Machine-learning estimates, not calculations

We ran ML-estimated r²SCAN+rVV10 on Bi3Se4(0001) on a PtGe(001) substrate and found that its work of separation is 0.94 J/m².
When AgTcO4(001) on a ferroelectric orthorhombic HfO2(100) substrate is calculated with ML-estimated r²SCAN+rVV10, the work of separation is 1.78 J/m².
We ran ML-estimated r²SCAN+rVV10 on MnAs(10-10) on a Ti2N(110) substrate and found that its work of separation is 3.22 J/m².
We ran ML-estimated r²SCAN+rVV10 on W2C(101) on a GaS(0001) substrate (remark: this method failed a lab check: work of separation) and found that its work of separation is 1.18 J/m².